Learned estimates of DFT results

ML-r²SCAN run on orthorhombic Ti2MnBi6O15 [C2221, #20], temperature: 300 K finished: isotopically pure lattice thermal conductivity = 1.32 W/(m K)
ML-r²SCAN+U+rVV10 run on monoclinic Fr3CsHf6Ti2I28 [P21/m, #11], temperature: 300 K finished: isotopically pure lattice thermal conductivity = 0.281 W/(m K)
ML-r²SCAN run on orthorhombic Y2Cu3Si5 [Ibam, #72] finished: shear modulus = 58 GPa
ML-r²SCAN run on rhombohedral Ba8Sr2Ti2Cu [R3, #146] finished: estimated band gap = 0.00 eV
ML-r²SCAN run on monoclinic TaNbAl2Mo4 [Cc, #9] finished: plasma frequency = 3.12 eV
ML-r²SCAN with HSE06 band edges run on Hf2Si/AlN (000-1) (remark: this method failed a lab check) finished: electron barrier = 1.97 eV
ML-r²SCAN run on orthorhombic LuTi7CoSi4 [Pnma, #62] finished: bulk modulus = 133 GPa
ML-r²SCAN+rVV10 run on Y28Ti12Sb60 glass (remark: a learned potential made the glass) finished: density = 5.90 g/cm³
ML-r²SCAN run on amorphous ZrO2 with a crystalline TaTc metal gate (remark: a learned potential made the glass) finished: unrelaxed work of separation = 3.31 J/m²
ML-r²SCAN run on amorphous SiO2/HfO2 stack with an oxide layer whose cations are 50% gadolinium and 50% ytterbium (remark: a learned potential made the glass; this method failed a lab check; the HfO2 is largely crystalline) finished: threshold shift = -0.374 V
ML-r²SCAN+rVV10 run on Cr (110)/NaTaO3 (120) interface (remark: this method failed a lab check) finished: work of separation = 1.66 J/m²
ML-HSE run on SbVO5 [P21/c], Co on Sb's site (remark: further charges may be stable) finished: transition level above valence band (+1/0) = 0.40 eV
ML-HSE run on cubic zirconium nickel tin [F-43m, #216], N(Sn) (remark: further charges may be stable) finished: transition level above valence band (+1/0) = 0.13 eV
ML-r²SCAN with HSE06 band edges run on PtAl2/AlN (000-1) (remark: this method failed a lab check) finished: electron barrier = 2.47 eV
ML-r²SCAN+rVV10 with HSE06 band edges run on ML PdS2 contacted by TaC (100) (remark: this method failed a lab check) finished: electron barrier = 0.62 eV
ML-r²SCAN run on amorphous Al2O3 with a CoIn metal gate (remark: a learned potential made the glass) finished: unrelaxed work of separation = 0.39 J/m²
ML-r²SCAN run on orthorhombic Rb5WO4N [Cmc21, #36] finished: bulk modulus = 30.3 GPa
ML-r²SCAN run on triclinic MnCu4Zn7 [P-1, #2], one copper and one zinc atom with their lattice sites swapped, charge: 0 finished: energy to exchange two nearby atoms = -0.16 eV
ML-r²SCAN run on tetragonal CaMgGaCu3Pd9 [I-4m2, #119] finished: plasma frequency = 3.94 eV
ML-r²SCAN run on monoclinic Y3Pd2Cu [P21/m, #11] finished: energy of formation = -0.67 eV per atom
ML-r²SCAN run on tetragonal tin dioxide(100) slab [I41/amd, #141], from the bulk band edges finished: ionization potential = 8.16 eV
ML-r²SCAN+rVV10 run on monoclinic RaSr(O2)2(310) slab [C2/m, #12], from the bulk band edges finished: ionization potential = 4.14 eV
ML-r²SCAN run on Ga6IrGe2 [P-62m] finished: plasma frequency = 5.37 eV
ML-HSE run on SbPO3 [Ima2] finished: electronic permittivity = 3.44
ML-r²SCAN+rVV10 run on 61Ta2O5·21Bi2O3·9Nb2O5·9Y2O3 glass (remark: a learned potential made the glass) finished: formation energy = -2.83 eV/atom
ML-r²SCAN+rVV10 run on monoclinic zinc phosphorus triselenide [C2/m, #12], temperature: 300 finished: mean lattice thermal conductivity with one isotope of each element at 300 K by the Boltzmann equation in r2SCAN = 1.19 W/(m K)
ML-r²SCAN with hybrid band edges run on GaAs covered by amorphous LaBO3 (remark: a learned potential made the glass; this method failed a lab check) finished: electron barrier = 2.71 eV
ML-HSE06 + SOC run on ZnS0.125Se0.875/Al0.5625In0.4375As0.4375Sb0.5625 on InP(001) (remark: this method failed a lab check) finished: electron barrier from the first layer into the second = 0.38 eV
ML-r²SCAN, without spin-orbit coupling, averaged at 300 K, over all directions run on monoclinic Ca3Al2GeP4 [P2, #3] finished: mean hole mass = 0.65 mₑ
ML-r²SCAN+rVV10 run on ML ZrNCl contacted by IrTe2 finished: unrelaxed work of separation = 0.22 J/m²
ML-r²SCAN with HSE06 band edges run on orthorhombic YGaO3 [Pnma, #62], Sc(Ga) (remark: further charges may be stable) finished: transition level above valence band (0/-1) = 6.01 eV
ML-r²SCAN+rVV10 run on trigonal SrCa2Sb2 [P-3m1, #164] finished: mean electron mass = 0.63 electron masses